Predictions of a model fitted to DFT for known or invented materials:

Crystal; Space group; Method; Effective mass of a hole (m*_h) [m_0]
rhombohedral Ba4VIN4; R-3m; ML-r2SCAN; 2.01